Calculated results with some random noise added

Q: What does approximate HSE06 give for Ba on Hf's site next to interstitial Cu in monoclinic HfO2 in P21/c?
A: The binding energy Eb (> 0 is attractive) for Fermi energy at mid-gap is 0.63 eV.

Q: What does approximate HSE06 give for P_Si-P_Si in diamond cubic Si in Fd3̄m?
A: The binding energy Eb (> 0 is attractive) for (P_Si–P_Si)⁺¹ formed from P_Si⁺¹ + P_Si⁺¹ + e⁻ is 0.01 eV.